A fitted model's guesses for possibly hypothetical materials:

Within ML-r²SCAN+rVV10 with HSE06 band edges, monolayer Sb$_{2}$Te$_{3}$/CoSi$_{2}$ (111) (remark: this method failed a lab check) is found to have an electron injection barrier of -0.03 eV.